Task: estimate the ML-r²SCAN+rVV10 with HSE06 band edges result for Cr(110) on MgSiN2(010) (β-NaFeO2 structure).
Answer: E_c − E_F at the interface 2.54 eV

Q: What does ML-r²SCAN+rVV10 with HSE06 band edges give for Ru(0001) on MgGa2O4(001)?
A: The E_c − E_F at the interface is 1.62 eV.

Q: What does ML-r²SCAN+rVV10 with HSE06 band edges give for Sn(100) on Na2O(110)?
A: The E_c − E_F at the interface is 0.52 eV.

Q: What does ML-r²SCAN+rVV10 with HSE06 band edges give for Cu(111) on Mg2SiO4(100)?
A: The E_c − E_F at the interface is 3.59 eV.

Task: estimate the ML-r²SCAN+rVV10 with HSE06 band edges result for RuAl(110) on Pb-ended PbTiO3(100).
Answer: E_c − E_F at the interface 1.08 eV

Task: estimate the ML-r²SCAN+rVV10 with HSE06 band edges result for AgMg(110) on CaF2(111).
Answer: E_c − E_F at the interface 2.55 eV

Task: estimate the ML-r²SCAN+rVV10 with HSE06 band edges result for NiAl(110) on Nb2O5(110).
Answer: E_c − E_F at the interface 0.69 eV

Task: estimate the ML-r²SCAN+rVV10 with HSE06 band edges result for Ni(111) on zinc blende-type SiC(110).
Answer: E_c − E_F at the interface 0.69 eV

Q: What does ML-r²SCAN+rVV10 with HSE06 band edges give for Cd(0001) on Sc2Si2O7(111)?
A: The E_c − E_F at the interface is 1.92 eV.

Task: estimate the ML-r²SCAN+rVV10 with HSE06 band edges result for AgMg(110) on rutile-type TiO2(110).
Answer: E_c − E_F at the interface 0.40 eV

Task: estimate the ML-r²SCAN+rVV10 with HSE06 band edges result for Ta(110) on BeAl2O4(100) (olivine structure).
Answer: E_c − E_F at the interface 4.34 eV

Task: estimate the ML-r²SCAN+rVV10 with HSE06 band edges result for Ag(111) on CaTiO3(100).
Answer: E_c − E_F at the interface 0.29 eV

Task: estimate the ML-r²SCAN+rVV10 with HSE06 band edges result for Pt3Sn(111) on TiO2-ended BaTiO3(001).
Answer: E_c − E_F at the interface 0.40 eV

Task: estimate the ML-r²SCAN+rVV10 with HSE06 band edges result for Ni(111) on BaF2(110).
Answer: E_c − E_F at the interface 3.72 eV

Q: What does ML-r²SCAN+rVV10 with HSE06 band edges give for Pt(111) on Li3PO4(010)?
A: The E_c − E_F at the interface is 5.10 eV.

Q: What does ML-r²SCAN+rVV10 with HSE06 band edges give for Ta(110) on Sn-ended CaSnO3(010)?
A: The E_c − E_F at the interface is 0.64 eV.

Q: What does ML-r²SCAN+rVV10 with HSE06 band edges give for Sn(100) on ZnTiO3(0001)?
A: The E_c − E_F at the interface is 1.79 eV.

Task: estimate the ML-r²SCAN+rVV10 with HSE06 band edges result for Sn(100) on Sc2Si2O7(111).
Answer: E_c − E_F at the interface 2.20 eV

Q: What does ML-r²SCAN+rVV10 with HSE06 band edges give for Na(110) on YTaO4(−111)?
A: The E_c − E_F at the interface is 0.67 eV.

Task: estimate the ML-r²SCAN+rVV10 with HSE06 band edges result for Co(0001) on LaAlO3(11−20).
Answer: E_c − E_F at the interface 1.56 eV

Task: estimate the ML-r²SCAN+rVV10 with HSE06 band edges result for Bi(0001) on α-cristobalite-type SiO2(001).
Answer: E_c − E_F at the interface 3.04 eV

Q: What does ML-r²SCAN+rVV10 with HSE06 band edges give for Cu(001) on KTaO3(110)?
A: The E_c − E_F at the interface is -0.38 eV.

Task: estimate the ML-r²SCAN+rVV10 with HSE06 band edges result for Ir(001) on LiF(001).
Answer: E_c − E_F at the interface 6.67 eV

Q: What does ML-r²SCAN+rVV10 with HSE06 band edges give for Sn(100) on corundum-type In2O3(01−12)?
A: The E_c − E_F at the interface is -0.35 eV.

Task: estimate the ML-r²SCAN+rVV10 with HSE06 band edges result for Ce(111) on SnO2(100).
Answer: E_c − E_F at the interface -0.62 eV

Task: estimate the ML-r²SCAN+rVV10 with HSE06 band edges result for Fe(110) on SrMoO4(112).
Answer: E_c − E_F at the interface 0.84 eV

Task: estimate the ML-r²SCAN+rVV10 with HSE06 band edges result for Cd(0001) on YPO4(100).
Answer: E_c − E_F at the interface 3.16 eV

Q: What does ML-r²SCAN+rVV10 with HSE06 band edges give for Zr(0001) on Hf-ended SrHfO3(101) (orthorhombic perovskite structure)?
A: The E_c − E_F at the interface is 1.59 eV.

Q: What does ML-r²SCAN+rVV10 with HSE06 band edges give for Sb(0001) on SrMoO4(112)?
A: The E_c − E_F at the interface is 1.27 eV.

Task: estimate the ML-r²SCAN+rVV10 with HSE06 band edges result for Rh(001) on Ga2O3(01−12) (corundum structure).
Answer: E_c − E_F at the interface 1.62 eV

Task: estimate the ML-r²SCAN+rVV10 with HSE06 band edges result for Zr(0001) on ZnAl2O4(001).
Answer: E_c − E_F at the interface 1.58 eV

Task: estimate the ML-r²SCAN+rVV10 with HSE06 band edges result for Sn(100) on Sr-ended SrZrO3(101).
Answer: E_c − E_F at the interface 1.56 eV